In place of calculations or measurements, all entries below give a machine-learned model's estimate of what the named method would yield. Some random noise has been added.

Method: surrogate r2SCAN; property: solute segregation energy (energy with the dopant at its preferred interface site less that with it in the semiconductor); structure: the VSi2/Ge(110) heterointerface hosting interstitial ruthenium (remark: an idealized interface); value: about -3.56 eV.
Note that the surrogate r2SCAN segregation energy (energy change on moving the dopant from inside the semiconductor to its most stable interface site) for the Zr_i defect at the Al0.7Ca0.3O1.35/SiGe3(001) interface (remark: an idealized interface; a learned potential made the glass) is -5.9 eV.
If surrogate r2SCAN is used for the Cr (bcc)/Si(100) heterointerface hosting an interstitial aluminum atom (remark: an idealized interface), the resulting dopant segregation energy is -2.98 eV.
The segregation energy (final minus initial energy as the dopant leaves the semiconductor interior for the best interface site) for an interstitial cobalt atom at the buried interface of Lu-covered SiGe(110) (remark: an idealized interface), according to surrogate r2SCAN, is -1.9 eV.
Entry for an extra palladium atom between lattice sites at the interface that SiGe(110) forms with V3Si (remark: an idealized interface): surrogate r2SCAN minimum segregation energy (interface minus semiconductor interior, at the most favourable site) = about -1.6 eV.
Going by surrogate r2SCAN, the dopant segregation energy for substitutional bismuth at the Cr/Si(111) interface (remark: an idealized interface) should be -1.2 eV.
With the surrogate r2SCAN functional, the bulk-to-interface transfer energy (dopant energy at the best interface site minus that in the semiconductor) for phosphorus substituting for Si at the interface of Nb0.9Ti0.1O2.45 on SiGe(100) (remark: an idealized interface; a learned potential made the glass) works out to -0.41 eV.
In the surrogate r2SCAN description of the platinum interstitial at the Si(100) face beneath a layer of Ta0.6Si0.4O2.3 (remark: an idealized interface; a learned potential made the glass), the dopant segregation energy (best interface site relative to the semiconductor interior, negative if the interface is preferred) is -0.7 eV.
Estimated segregation energy (best interface site versus semiconductor bulk, negative values favour pile-up) for a single boron interstitial at the interface that SiGe(100) forms with HfO1.22N0.52 (remark: an idealized interface; a learned potential made the glass) (surrogate r2SCAN): -3.7 eV.
The segregation energy per atom (most stable interface position minus a position inside the semiconductor) obtained with surrogate r2SCAN for a single fluorine interstitial at the interface of SiGe(110) with an overlayer of V3Ge (remark: an idealized interface) is -0.7 eV.
Question: For sulfur on a host lattice site at the boundary between Ge(100) and a film of Sc (remark: an idealized interface), what is the interface segregation energy in surrogate r2SCAN? Answer: -3.9 eV.
In the surrogate r2SCAN description of an interface between Mo (bcc) and Ge(100) containing a substitutional phosphorus atom (remark: an idealized interface), the segregation energy (best interface site versus semiconductor bulk, negative values favour pile-up) is about -1.4 eV.
